Values estimated by a neural network for materials that may not exist (not calculations).

1. melt-quenched amorphous Pd₈P₇N₈₅ (at.%): ML-r²SCAN (remark: a learned potential made the glass) energy of formation from the elements -0.2 eV per atom
2. amorphous Si84La16 oxynitride with 49% N: ML-r2SCAN+rVV10 (remark: a learned potential made the glass) energy of formation from the elements -2.1 eV per atom
3. amorphous As29Si31Te40: ML-r2SCAN+rVV10 (remark: a learned potential made the glass) energy of formation from the elements 0.1 eV per atom
4. amorphous S44Zr30Ti18Bi8 oxide: ML-r2SCAN+rVV10 (remark: a learned potential made the glass) energy of formation from the elements -2.6 eV per atom
5. a-Y₆₉Sc₁₅B₁₆ (at.%): ML-r²SCAN (remark: a learned potential made the glass) energy of formation from the elements 0.0 eV per atom
6. Al0.5Si0.33Hf0.17O1.19N0.37 glass: ML-r2SCAN+rVV10 (remark: a learned potential made the glass) energy of formation from the elements -2.7 eV per atom
7. melt-quenched amorphous (Sc₂O₃)₀.₆₆₄(Ta₂O₅)₀.₁₅₅(TiO₂)₀.₁₈₂: ML-r2SCAN+rVV10 (remark: a learned potential made the glass) energy of formation from the elements -3.6 eV per atom
8. a-Y₆₀Zn₂₀Sb₂₀ (at.%): ML-r2SCAN+rVV10 (remark: a learned potential made the glass) energy of formation from the elements -0.5 eV per atom
9. melt-quenched amorphous (SiO₂)₀.₆₄₄(B₂O₃)₀.₁₃(GeO₂)₀.₂₂₆: ML-r2SCAN+rVV10 (remark: a learned potential made the glass) energy of formation from the elements -2.6 eV per atom
10. melt-quenched amorphous Ge₅Si₅S₉₀ (at.%): ML-r2SCAN+rVV10 (remark: a learned potential made the glass) energy of formation from the elements -0.1 eV per atom
11. amorphous Hf87Lu13 oxynitride with 36% N: ML-r2SCAN+rVV10 (remark: a learned potential made the glass) energy of formation from the elements -3.0 eV per atom
12. melt-quenched amorphous (HfO₂)₀.₇₀₁(WO₃)₀.₂₆₈(Ta₂O₅)₀.₀₃₁: ML-r2SCAN+rVV10 (remark: a learned potential made the glass) energy of formation from the elements -3.2 eV per atom
13. melt-quenched amorphous Ge₅₀As₆Te₃₅S₉ (at.%): ML-r2SCAN+rVV10 (remark: a learned potential made the glass) energy of formation from the elements 0.0 eV per atom
14. melt-quenched amorphous (ZnO)₀.₈₅₁(In₂O₃)₀.₀₆₄(SiO₂)₀.₀₈₅: ML-r2SCAN+rVV10 (remark: a learned potential made the glass) energy of formation from the elements -1.7 eV per atom
15. melt-quenched amorphous (Al₂O₃)₀.₃₁₆(ZnO)₀.₂₇₆(SiO₂)₀.₂₅(TiO₂)₀.₁₅₈: ML-r2SCAN+rVV10 (remark: a learned potential made the glass) energy of formation from the elements -2.9 eV per atom
16. HfO2–SrO–Al2O3–ZrO2 glass (59.8 mol% HfO2, 34 mol% SrO, 3.1 mol% Al2O3, 3.1 mol% ZrO2): ML-r2SCAN+rVV10 (remark: a learned potential made the glass) energy of formation from the elements -3.6 eV per atom
17. amorphous Y78Ni22 oxynitride with 41% N: ML-r2SCAN+rVV10 (remark: a learned potential made the glass) energy of formation from the elements -2.6 eV per atom
18. melt-quenched amorphous (Bi₂O₃)₀.₅₂₇(PbO)₀.₄₇₃: ML-r2SCAN+rVV10 (remark: a learned potential made the glass) energy of formation from the elements -1.2 eV per atom
19. amorphous Si65B13Zr13Al9 oxynitride with 49% N: ML-r2SCAN+rVV10 (remark: a learned potential made the glass) energy of formation from the elements -2.0 eV per atom
20. melt-quenched amorphous Ge₂₁Sb₂₆Se₅₃ (at.%): ML-r2SCAN+rVV10 (remark: a learned potential made the glass) energy of formation from the elements -0.1 eV per atom
21. melt-quenched amorphous Si₀.₅₈Zr₀.₃₃P₀.₀₉O₀.₉₃₉N₀.₇₃₈: ML-r2SCAN+rVV10 (remark: a learned potential made the glass) energy of formation from the elements -2.2 eV per atom
22. melt-quenched amorphous Sn₁₄Sb₂₃Te₄₅Se₁₈ (at.%): ML-r2SCAN+rVV10 (remark: a learned potential made the glass) energy of formation from the elements -0.1 eV per atom
23. melt-quenched amorphous (B₂O₃)₀.₆₃₂(SiO₂)₀.₂₄₆(Y₂O₃)₀.₁₂₃: ML-r2SCAN+rVV10 (remark: a learned potential made the glass) energy of formation from the elements -2.8 eV per atom
24. amorphous Ge19As19Se62: ML-r2SCAN+rVV10 (remark: a learned potential made the glass) energy of formation from the elements -0.1 eV per atom